Within ML-HSE06, TaF5 [Cc] is found to have a predicted least direct gap with spin-orbit coupling of 7.86 eV.
F-43m AlAs(110) on Fm-3m Au(111), fit 3 was studied in ML-r2SCAN+rVV10, where its shortest distance across equals 2.43 Å.